Formula  Method  Remark  Result
interface of ZnS₀.₄₃₇₅Se₀.₅₆₂₅ with Cd₀.₆₈₇₅Mg₀.₃₁₂₅S (substrate: GaAs(110))  ML-HSE06+SOC  this method failed a lab check  VBM of ZnS₀.₄₃₇₅Se₀.₅₆₂₅ relative to Cd₀.₆₈₇₅Mg₀.₃₁₂₅S 0.58 eV
interface of GaAs with In₀.₁₂₅Al₀.₁₈₇₅Ga₀.₆₈₇₅As (substrate: GaAs₀.₇₅P₀.₂₅(001))  ML-HSE06+SOC  this method failed a lab check  VBM of GaAs relative to In₀.₁₂₅Al₀.₁₈₇₅Ga₀.₆₈₇₅As 0.04 eV
interface of AlP with Al₀.₃₁₂₅Ga₀.₆₈₇₅P₀.₁₂₅Sb₀.₈₇₅ (substrate: InAs(001))  ML-HSE06+SOC  this method failed a lab check  VBM of AlP relative to Al₀.₃₁₂₅Ga₀.₆₈₇₅P₀.₁₂₅Sb₀.₈₇₅ -0.83 eV
interface of In₀.₈₁₂₅Al₀.₁₂₅Ga₀.₀₆₂₅P with In₀.₈₁₂₅Ga₀.₁₈₇₅P (substrate: Ge₀.₉Sn₀.₁(001))  ML-HSE06+SOC  this method failed a lab check  VBM of In₀.₈₁₂₅Al₀.₁₂₅Ga₀.₀₆₂₅P relative to In₀.₈₁₂₅Ga₀.₁₈₇₅P -0.06 eV
interface of In₀.₁₂₅Ga₀.₈₇₅Sb with AlSb (substrate: Al₀.₆₂₅Ga₀.₃₇₅Sb(001))  ML-HSE06+SOC  this method failed a lab check  VBM of In₀.₁₂₅Ga₀.₈₇₅Sb relative to AlSb 0.49 eV
interface of In₀.₆₂₅Al₀.₂₅Ga₀.₁₂₅As with Hg₀.₁₂₅Mg₀.₈₇₅S₀.₃₁₂₅Se₀.₆₈₇₅ (substrate: In₀.₁₈₇₅Al₀.₈₁₂₅As(001))  ML-HSE06+SOC  this method failed a lab check  VBM of In₀.₆₂₅Al₀.₂₅Ga₀.₁₂₅As relative to Hg₀.₁₂₅Mg₀.₈₇₅S₀.₃₁₂₅Se₀.₆₈₇₅ 1.53 eV
In0.3125Al0.6875P/Al0.0625Ga0.9375As0.75Sb0.25 on Al0.75Ga0.25As(001)  ML-HSE06+SOC  this method failed a lab check  VBM of In₀.₃₁₂₅Al₀.₆₈₇₅P relative to Al₀.₀₆₂₅Ga₀.₉₃₇₅As₀.₇₅Sb₀.₂₅ -1.15 eV
Si0.71875Ge0.28125/Si0.875Sn0.125 on Si0.625Ge0.375(001)  ML-HSE06+SOC  this method failed a lab check  VBM of Si₀.₇₁₈₇₅Ge₀.₂₈₁₂₅ relative to Si₀.₈₇₅Sn₀.₁₂₅ -0.16 eV
interface of Si₀.₂₁₈₇₅Ge₀.₇₈₁₂₅ with Si₀.₂₁₈₇₅Ge₀.₆₅₆₂₅Sn₀.₁₂₅ (substrate: Si₀.₅Ge₀.₅(001))  ML-HSE06+SOC  this method failed a lab check  VBM of Si₀.₂₁₈₇₅Ge₀.₇₈₁₂₅ relative to Si₀.₂₁₈₇₅Ge₀.₆₅₆₂₅Sn₀.₁₂₅ -0.29 eV
interface of In₀.₅₆₂₅Al₀.₁₈₇₅Ga₀.₂₅As with InAs₀.₃₁₂₅P₀.₆₈₇₅ (substrate: InP(001))  ML-HSE06+SOC  this method failed a lab check  VBM of In₀.₅₆₂₅Al₀.₁₈₇₅Ga₀.₂₅As relative to InAs₀.₃₁₂₅P₀.₆₈₇₅ 0.14 eV
interface of In₀.₃₇₅Al₀.₀₆₂₅Ga₀.₅₆₂₅As₀.₁₂₅Sb₀.₈₇₅ with CdS (substrate: AlAs₀.₂₅Sb₀.₇₅(001))  ML-HSE06+SOC  this method failed a lab check  VBM of In₀.₃₇₅Al₀.₀₆₂₅Ga₀.₅₆₂₅As₀.₁₂₅Sb₀.₈₇₅ relative to CdS 1.91 eV
interface of Al₀.₀₆₂₅Ga₀.₉₃₇₅As with In₀.₁₂₅Ga₀.₈₇₅As₀.₈₁₂₅Sb₀.₁₈₇₅ (substrate: GaAs₀.₅₆₂₅P₀.₄₃₇₅(001))  ML-HSE06+SOC  this method failed a lab check  VBM of Al₀.₀₆₂₅Ga₀.₉₃₇₅As relative to In₀.₁₂₅Ga₀.₈₇₅As₀.₈₁₂₅Sb₀.₁₈₇₅ -0.41 eV
interface of In₀.₉₃₇₅Ga₀.₀₆₂₅As with Cd₀.₀₆₂₅Mg₀.₉₃₇₅Se (substrate: InP(110))  ML-HSE06+SOC  this method failed a lab check  VBM of In₀.₉₃₇₅Ga₀.₀₆₂₅As relative to Cd₀.₀₆₂₅Mg₀.₉₃₇₅Se 1.90 eV
interface of In₀.₁₈₇₅Ga₀.₈₁₂₅As₀.₅₆₂₅P₀.₄₃₇₅ with Al₀.₇₅Ga₀.₂₅As₀.₆₈₇₅Sb₀.₃₁₂₅ (substrate: GaAs₀.₈₁₂₅Sb₀.₁₈₇₅(001))  ML-HSE06+SOC  this method failed a lab check  VBM of In₀.₁₈₇₅Ga₀.₈₁₂₅As₀.₅₆₂₅P₀.₄₃₇₅ relative to Al₀.₇₅Ga₀.₂₅As₀.₆₈₇₅Sb₀.₃₁₂₅ -0.16 eV
InAs0.375P0.625/MgS0.4375Te0.5625 on GaAs(001)  ML-HSE06+SOC  this method failed a lab check  VBM of InAs₀.₃₇₅P₀.₆₂₅ relative to MgS₀.₄₃₇₅Te₀.₅₆₂₅ 0.49 eV
interface of In₀.₅Al₀.₀₆₂₅Ga₀.₄₃₇₅As with Al₀.₅₆₂₅Ga₀.₄₃₇₅P (substrate: InP(110))  ML-HSE06+SOC  this method failed a lab check  VBM of In₀.₅Al₀.₀₆₂₅Ga₀.₄₃₇₅As relative to Al₀.₅₆₂₅Ga₀.₄₃₇₅P 0.37 eV